Machine-learning estimates for possibly hypothetical materials (not simulated directly)

Q: What does ML-DFT (r2SCAN) give for Al3ErCa8Ge7 (I41md)?
A: The R at the reflectance dip is 42.2 %.

Task: estimate the ML-DFT (r2SCAN) result for Al5Ag2La (Immm).
Answer: R at the reflectance dip 60.1 %

Task: estimate the ML-DFT (r2SCAN) result for Y6GeS5 (C2/m).
Answer: R at the reflectance dip 12.4 %

Q: What does ML-DFT (r2SCAN) give for RhCa6Ba2 (Fm-3m)?
A: The R at the reflectance dip is 45.6 %.

Task: estimate the ML-r²SCAN+rVV10 result for SnCuBi (P63/mmc).
Answer: R at the reflectance dip 69.1 %

Q: What does ML-DFT (r2SCAN) give for Pt6Y2P3 (I41/amd)?
A: The R at the reflectance dip is 40.6 %.

Q: What does ML-DFT (r2SCAN) give for Ga3Pt3Mg (R3m)?
A: The R at the reflectance dip is 45.4 %.

Task: estimate the ML-DFT (r2SCAN) result for GaInZr4 (C2/m).
Answer: R at the reflectance dip 49.9 %

Task: estimate the ML-DFT (r2SCAN) result for LaNi2Ca4N5 (C2/m).
Answer: R at the reflectance dip 22.1 %

Q: What does ML-DFT (r2SCAN) give for Rh2NInB (P4/mmm)?
A: The R at the reflectance dip is 36.2 %.

Q: What does ML-DFT (r2SCAN) give for AgTe4P4Se5 (P-3m1)?
A: The R at the reflectance dip is 39.1 %.

Task: estimate the ML-DFT (r2SCAN) result for InFe5 (Amm2).
Answer: R at the reflectance dip 48.5 %

Task: estimate the ML-DFT (r2SCAN) result for Pd14Zn3Be11La2 (P63/mmc).
Answer: R at the reflectance dip 46.3 %

Q: What does ML-DFT (r2SCAN) give for Al2Ir2Ca2B (C2/m)?
A: The R at the reflectance dip is 39.1 %.

Task: estimate the ML-DFT (r2SCAN) result for Ga2AlMg6 (Immm).
Answer: R at the reflectance dip 74.3 %

Q: What does ML-DFT (r2SCAN) give for Au3Rh12OsSc3Gd3 (F-43m)?
A: The R at the reflectance dip is 54.0 %.

Q: What does ML-DFT (r2SCAN) give for Co5V3 (Cmmm)?
A: The R at the reflectance dip is 57.1 %.

Task: estimate the ML-DFT (r2SCAN) result for Pd2Ru2La3Si4 (Immm).
Answer: R at the reflectance dip 40.3 %

Task: estimate the ML-r²SCAN+rVV10 result for Hg6YCa (P63/mmc).
Answer: R at the reflectance dip 56.1 %

Task: estimate the ML-DFT (r2SCAN) result for GdIrLa2 (P21/m).
Answer: R at the reflectance dip 42.2 %

Task: estimate the ML-r²SCAN+rVV10 result for Ca8SiP3Te4 (Immm).
Answer: R at the reflectance dip 22.1 %

Q: What does ML-DFT (r2SCAN) give for AlYBe4 (Cmmm)?
A: The R at the reflectance dip is 45.0 %.

Task: estimate the ML-DFT (r2SCAN) result for Fe12Si4HO (Fm-3m).
Answer: R at the reflectance dip 47.7 %

Task: estimate the ML-DFT (r2SCAN) result for Rh4Co9Ga7V3 (P-3m1).
Answer: R at the reflectance dip 54.4 %